Task: estimate the ML-r²SCAN+rVV10 result for W3SGe2 (space group Cmcm).
Answer: E_form -0.02 eV atom⁻¹